Surrogate-model predictions

2H-WS2 (space group P63/mmc), Cu on W's site next to Zn on W's site
functional: surrogate HSE06 hybrid DFT
binding energy (positive if they attract) (Fermi level at mid-gap): 0.26 eV

rutile TiO2 (space group P42/mnm), Na on Ti's site next to S on O's site
functional: ML-HSE06 hybrid DFT
remark: shallow levels aren't counted
transition level above valence band (+3/+1): 1.41 eV

alpha-quartz SiO2, Cu–Ba defect pair (Cu_i–Ba_Si)
functional: ML-predicted HSE06 hybrid DFT
remark: shallow levels aren't counted
transition level above valence band (+2/+1): 0.56 eV

wurtzite BeO (space group P6_3mc), Fe–Cl defect pair (Fe_Be–Cl_O)
functional: ML-estimated HSE06 hybrid DFT
binding energy (positive if they attract) (Cl_O(-1) + Fe_Be(-2) → Cl_O–Fe_Be(-3)): 0.95 eV

tetragonal SrTiO3 (space group I4/mcm), H–Ga defect pair (H_i–Ga_Sr)
functional: surrogate HSE06 hybrid DFT
binding energy (positive if they attract) (between neutral defects): 0.77 eV

tetragonal SnO, Cl–C defect pair (Cl_O–C_O)
functional: ML-estimated HSE06 hybrid DFT
binding energy (positive if they attract) (between neutral defects): 0.31 eV

Al2O3 (space group R-3c), diffusion of interstitial I, corundum, q = +1
functional: estimated r2SCAN meta-GGA
migration barrier: 1.56 eV

beta-Si3N4, Si–Na defect pair (Si_N–Na_Si)
functional: ML-estimated HSE06 hybrid DFT
binding energy (positive if they attract) (Na_Si(-2) + Si_N(+1) → Na_Si–Si_N(-1)): 3.87 eV